amorphous GeSiTeSe (atomic ratio Ge:Si:Te:Se = 35:18:25:22) | ML-r²SCAN+rVV10 (remark: a learned potential made the glass) | density: 4.60 g/cm³
amorphous SnGeSeS (atomic ratio Sn:Ge:Se:S = 24:17:41:18) | ML-r²SCAN+rVV10 (remark: a learned potential made the glass) | density: 4.61 g/cm³
amorphous GeSiSe (atomic ratio Ge:Si:Se = 37:20:43) | ML-r²SCAN+rVV10 (remark: a learned potential made the glass) | density: 4.21 g/cm³
amorphous Si–Al–B–O (20.5 at.% Si, 8.3 at.% Al, 7.2 at.% B and 64.1 at.% O) | ML-r²SCAN+rVV10 (remark: a learned potential made the glass) | density: 2.24 g/cm³
amorphous La33Ti5.8O61.2 | ML-r²SCAN+rVV10 (remark: a learned potential made the glass) | density: 5.99 g/cm³
amorphous In–Al–Mg–O (19.6 at.% In, 13.8 at.% Al, 8.3 at.% Mg and 58.3 at.% O) | ML-r²SCAN+rVV10 (remark: a learned potential made the glass) | density: 5.09 g/cm³
amorphous AlGeSeS (atomic ratio Al:Ge:Se:S = 32:25:18:25) | ML-r²SCAN+rVV10 (remark: a learned potential made the glass) | density: 3.56 g/cm³
amorphous Ta59Al19Zn17Zr5 oxide | ML-r²SCAN+rVV10 (remark: a learned potential made the glass) | density: 6.77 g/cm³
amorphous Si–Al–O–N (38.9 at.% Si, 2.9 at.% Al, 9.9 at.% O and 48.3 at.% N) | ML-r²SCAN+rVV10 (remark: a learned potential made the glass) | density: 2.98 g/cm³
amorphous GeTeS (atomic ratio Ge:Te:S = 12:53:35) | ML-r²SCAN+rVV10 (remark: a learned potential made the glass) | density: 4.54 g/cm³
amorphous Zr31.4Sc2.4O66.3 | ML-r²SCAN+rVV10 (remark: a learned potential made the glass) | density: 5.43 g/cm³
FeGaB glass (atomic ratio Fe:Ga:B = 47:20:33) | ML-DFT-r2SCAN (remark: a learned potential made the glass) | density: 6.98 g/cm³
amorphous La–Y–Hf–Si–O (12.7 at.% La, 10.8 at.% Y, 10.8 at.% Hf, 3 at.% Si and 62.8 at.% O) | ML-r²SCAN+rVV10 (remark: a learned potential made the glass) | density: 6.59 g/cm³
amorphous Ti–Hf–W–O (16.3 at.% Ti, 9.1 at.% Hf, 6 at.% W and 68.7 at.% O) | ML-r²SCAN+rVV10 (remark: a learned potential made the glass) | density: 6.03 g/cm³
amorphous Sb5Te71Se24 | ML-r²SCAN+rVV10 (remark: a learned potential made the glass) | density: 5.52 g/cm³
amorphous Al40Ge38Co22 oxide | ML-r²SCAN+rVV10 (remark: a learned potential made the glass) | density: 4.07 g/cm³
amorphous Hf91Al9 oxynitride with 5% N | ML-r²SCAN+rVV10 (remark: a learned potential made the glass) | density: 9.19 g/cm³
amorphous InGeTeSe (atomic ratio In:Ge:Te:Se = 25:17:49:9) | ML-r²SCAN+rVV10 (remark: a learned potential made the glass) | density: 5.60 g/cm³
amorphous Ti–Pb–Nb–O (21 at.% Ti, 15.2 at.% Pb, 1.9 at.% Nb and 61.9 at.% O) | ML-r²SCAN+rVV10 (remark: a learned potential made the glass) | density: 6.07 g/cm³
amorphous B–Si–Al–O (17.3 at.% B, 12 at.% Si, 8.3 at.% Al and 62.4 at.% O) | ML-r²SCAN+rVV10 (remark: a learned potential made the glass) | density: 2.13 g/cm³
amorphous Si–Y–Sc–O (19.2 at.% Si, 9.4 at.% Y, 7.6 at.% Sc and 63.8 at.% O) | ML-r²SCAN+rVV10 (remark: a learned potential made the glass) | density: 3.47 g/cm³
amorphous B–Hf–O (26.4 at.% B, 11.3 at.% Hf and 62.3 at.% O) | ML-r²SCAN+rVV10 (remark: a learned potential made the glass) | density: 4.51 g/cm³
amorphous Nb–Hf–O (19.3 at.% Nb, 10.8 at.% Hf and 69.9 at.% O) | ML-r²SCAN+rVV10 (remark: a learned potential made the glass) | density: 5.81 g/cm³
amorphous GeSiTeS (atomic ratio Ge:Si:Te:S = 9:16:51:24) | ML-r²SCAN+rVV10 (remark: a learned potential made the glass) | density: 4.19 g/cm³